Neural-network predictions for known or invented materials (not first-principles results)

monoclinic Ba2CeSbO6 [C2/m] by ML-r2SCAN+U → effective mass of electrons 1.5 m_0
monoclinic RbPbMnCl5 [C2/c] by ML-r2SCAN+U+rVV10 → effective mass of electrons 1.7 m_0
orthorhombic Rb8Sb2S [Immm] by ML-r2SCAN+rVV10 → effective mass of electrons 0.21 m_0
triclinic Sb6H8NNaSe5 [P-1] by ML-r2SCAN+rVV10 → effective mass of electrons 0.4 m_0